Estimates for ideal, clean interfaces

## NaBr(100) (Fm3̄m)/Cu₂CdSiTe₄(001) (I4̄2m) stack
ML-estimated r2SCAN+rVV10 results
work per unit area to separate the interface into two free surfaces: 0.32 J m-2